ordered CdSe0.5S0.5 (P-4m2), samarium incorporated on the cadmium sublattice by ML-HSE06 (remark: further charges may be stable; 4f levels left out) => trap level E_t − E_v (+/0) 1.74 eV
AlZn2Au2(010) surface (Pmmn) by ML-RPBE => DFT (RPBE) adsorption energy for O* 0.11 eV
amorphous titanium (density 2.639 g/cm³) by ML-r2SCAN+rVV10 (remark: a learned potential made the glass) => formation energy per atom 0.21 eV atom⁻¹
Pd4SrO5 (I4/m) by ML-r2SCAN => shear modulus G 41.6 GPa
amorphous Ga-B-Se (9 at.% B and 9 at.% Se, balance Ga) by ML-r2SCAN+rVV10 (remark: a learned potential made the glass) => modulus of elasticity 73 GPa
InGaAs (In content 81.25%)/MgSe, pseudomorphic on GaAs0.125Sb0.875(001) by ML-HSE06 + spin-orbit coupling (remark: this method failed a lab check) => CBO (MgSe − In0.8125Ga0.1875As) 1.30 eV
YScO3 (Pnma), oxygen diffusion via vacancies, ion charge: -2, path: the easiest by ML-r2SCAN on a learned potential's paths => migration barrier 0.53 eV
MgZnO (Mg content 18.75%)/In0.25Al0.5625Ga0.1875N, pseudomorphic on ZnO(0001) by ML-HSE06 + spin-orbit coupling (remark: this method failed a lab check) => CBO (In0.25Al0.5625Ga0.1875N − Mg0.1875Zn0.8125O) 0.04 eV
V2MgO2F8 (P-1) by ML-r2SCAN+rVV10 => hole mass 13.4 m_0
amorphous SiTaAlON (22.1 at.% Si, 9.4 at.% Ta, 4.7 at.% Al, 41.4 at.% O and 22.3 at.% N) by ML-HSE06 (remark: a learned potential made the glass) => predicted band gap including tail states 3.43 eV
NiMoSi(010) surface (Pnma) by ML-r2SCAN => surface formation energy 2.65 J m⁻²
trigonal CaI2(0001)/tetragonal TmOI(001) heterostructure by ML-r2SCAN+rVV10 with HSE06 band edges (remark: 4f levels left out) => VBO (CaI2 − TmOI) -0.26 eV